Cu3CrPa2ScLi2O15 (R3, rhombohedral) was studied in ML-r2SCAN, where its average electron effective mass equals 6 m0.
Within ML-HSE06, Bi3Ag3NiSc (Pmm2, orthorhombic) is found to have an estimated band gap of 0.0 eV.
Br_Se in HgCu2SiSe2S2 (Fmm2, orthorhombic) was studied in ML-HSE06 (remark: further charges may be stable), where its charge-state transition level (−1/0) referenced to the VBM equals 1.3 eV.
Ir16TiY7O48 (P31m, trigonal) was studied in ML-r2SCAN, where its estimated band gap equals 0.0 eV.
A (1 1 0) slab of AlBeAsTe (Pmn21, orthorhombic) (from the bulk band edges) was studied in ML-HSE06, where its ionization energy equals 5.6 eV.
Within ML-r2SCAN with hybrid band edges, a-Ta0.9La0.1O2.4 on top of GaN (remark: a learned potential made the glass; this method failed a lab check) is found to have an electron barrier height of 1.4 eV.
Within ML-r2SCAN with HSE06 band edges, Ca vacancy in CaTiO3 (R3c) (in the growth that favours it most) (remark: further charges may be stable) is found to have an energy of defect formation with the Fermi level at the gap centre of 1.2 eV.
Within ML-r2SCAN+rVV10, TlO(OH) (P21/m) (at 300 K) is found to have a phonon thermal conductivity of the isotopically pure crystal of 7 W m⁻¹ K⁻¹.
Within ML-r2SCAN, RhInCa2N6 (P21/c, monoclinic) (remark: without LO-TO splitting) is found to have a highest Γ-point phonon frequency of 1480 cm⁻¹.
RbSb5Mo6Se15 (I-4) (at 300 K) was studied in ML-r2SCAN+rVV10, where its phonon thermal conductivity of the isotopically pure crystal equals 1.5 W m⁻¹ K⁻¹.
Within ML-r2SCAN+rVV10, Fm-3m Cu(110) on P4mm BaTiO3(100), fit 4 (remark: this method failed a lab check) is found to have an ideal work of separation of 1.5 J/m^2.
NiZrO3 (Pnma) was studied in ML-r2SCAN+U, where its estimated band gap equals 3.5 eV.
PrHP4O12 (P-1, triclinic) was studied in ML-r2SCAN, where its K0 equals 42 GPa.
Within ML-r2SCAN+rVV10 with HSE06 band edges, TiAl (101) on top of tetragonal zirconia-structured HfO2 (101) is found to have a φBn of 1.8 eV.
Within ML-r2SCAN+rVV10, a (3 3 1) slab of Zn7Mg24BaS32 (P-43m, cubic) (from the bulk band edges) is found to have an ionization energy of 6.3 eV.
AgSbO3/Ca0.5Pb0.5Sn0.5Ti0.5O3 on BaTiO3(001) was studied in an ML model of a dielectric-dependent hybrid + SOC (remark: this method failed a lab check), where its barrier height for holes going from AgSbO3 to Ca0.5Pb0.5Sn0.5Ti0.5O3 equals -0.5 eV.
Within ML-r2SCAN with HSE06 band edges, Li_i in Al3CuP2Se2 (P-4m2, tetragonal) (in the growth that favours it most) (remark: further charges may be stable) is found to have an energy of defect formation with the Fermi level at the gap centre of 1.1 eV.
Within ML-HSE06, the (20-1) surface of MgMn2V4O12 (C2) (from the bulk band edges) is found to have an ionization energy of 7.2 eV.
Within ML-r2SCAN+rVV10 with HSE06 band edges, single-layer SnO contacted by AuIn2 (111) (remark: this method failed a lab check) is found to have a φBn of 1.7 eV.
amorphous Nb64Si36 oxide was studied in ML-r2SCAN+rVV10 (remark: a learned potential made the glass), where its Young's modulus of elasticity equals 60 GPa.
Within ML-r2SCAN, glassy zirconium aluminum silicon oxide (Al/(Zr+Al+Si) = 0.13, Si/(Zr+Al+Si) = 0.1) (remark: a learned potential made the glass) is found to have a dielectric constant κ (static) of 19.
Within ML-RPBE, a (0 1 1) slab of Ga2Ni3Ge (Pmma, orthorhombic) is found to have a DFT (RPBE) adsorption energy for H* of -0.3 eV.
Ta2Se5 (Pm) was studied in ML-r2SCAN, where its heat of formation equals -0.8 eV atom⁻¹.
Within ML-r2SCAN, quasi-harmonic to first order, distrontium silicide (Sr2Si) (Fm-3m, cubic) is found to have a mean linear thermal expansion coefficient at room temperature from r2SCAN of 13 ppm/K.
Within ML-r2SCAN+rVV10, a (1 0 0) slab of BeHg4S5 (I-4, tetragonal) is found to have an ionization energy of 5.8 eV.
Within ML-HSE06, glassy Ge–Sb–Te–S (29 at.% Ge, 3 at.% Sb, 46 at.% Te and 22 at.% S) (remark: a learned potential made the glass) is found to have an estimated electronic band gap ignoring tail states of 1.5 eV.
Br_O in Gd2SmO4Br (P4/mmm, tetragonal) was studied in ML-HSE06 (remark: further charges may be stable; 4f levels left out), where its charge-state transition level (0/+1) referenced to the VBM equals 4.5 eV.
A (0 0 1) slab of GaPd2B2 (I-4m2, tetragonal) was studied in an ML model of the study of adsorption in HSE06+D4 (starting from r2SCAN+rVV10's structures), where its energy of adsorption of hydrogen from D4-corrected HSE06 equals -0.3 eV.
Within ML-r2SCAN with HSE06 band edges, SiGe (110) with a CrSi overlayer (remark: this method failed a lab check) is found to have a φBn of 0.7 eV.
Within ML-r2SCAN, the (111) surface of Ca2TiO4 (Pbam) (from the bulk band edges) is found to have an ionization energy of 4.9 eV.
Sr2AsF (Pca21, orthorhombic) was studied in ML-HSE06+D3, where its estimated band gap equals 1.9 eV.
F on Se's site in ZnBe2Se3 (Cc) (in the growth that favours it most) was studied in ML-r2SCAN with HSE06 band edges (remark: further charges may be stable), where its energy of defect formation with the Fermi level at the gap centre equals 2.1 eV.